ML estimates for known or invented materials (not calculations)

| formula | space group | method | remark | result |
|---|---|---|---|---|
| LaSeF(10-10) [P63/mmc] on top of NbRuSb(110) [F-43m] | - | ML-r2SCAN+rVV10 | this method failed a lab check | work of interfacial separation 0.99 J/m2 |
| Mg(0001) contact to antimonene monolayer | - | ML-r2SCAN+rVV10 with HSE06 band edges | this method failed a lab check | n-type Schottky barrier 0.67 eV |
| trigonal LiAl4Ag3Te6Se2(01-11) slab | No. 158 | ML-r²SCAN | - | surface energy γ 0.30 J/m2 |
| Si-ended W5Si3(110) (W5Si3 structure) covered by Ir(111) | - | ML-r2SCAN+rVV10 | this method failed a lab check | work of separation (WoS) 4.34 J/m2 |
| junction between Al0.4375Ga0.5625As0.25P0.75 and Al0.0625Ga0.9375As0.625Sb0.375 on a (001) GaAs substrate | - | ML-HSE06 with spin–orbit coupling | this method failed a lab check | hole barrier from the first layer into the second layer -1.00 eV |
| La2Ni3 contact to InGaP2(001) | - | ML-r²SCAN | - | interface energy -2.28 J/m2 |
| Si(110) [Fd-3m] grown on CuInTe2(001) [I-42d] | - | ML-r2SCAN+rVV10 with HSE06 band edges | - | hole barrier from the film into the substrate -0.29 eV |
| NiBa4 | P1 | ML-r2SCAN+rVV10 | - | heat of formation 0.03 eV atom⁻¹ |